ML-r²SCAN+rVV10 with HSE06 band edges gives cubic ZrO2 (110)/KMgF3 (100) a valence band offset ΔE_v (positive if lower in KMgF3) of 3.04 eV.

ML-r²SCAN+rVV10 with HSE06 band edges gives SiC (110) (F-43m)/AcOCl (001) a valence band offset ΔE_v (positive if lower in AcOCl) of 1.92 eV.

ML-r²SCAN+rVV10 with HSE06 band edges predicts that NaH (100)/ferroelectric orthorhombic HfO2 (100) has a valence band offset ΔE_v (positive if lower in HfO2) of 1.43 eV.

ML-r²SCAN+rVV10 with HSE06 band edges predicts that P-3m1 Nd2O3(0001) on P-3m1 SrMg2N2(0001) (remark: 4f levels left out) has a valence band offset ΔE_v (positive if lower in SrMg2N2) of -2.39 eV.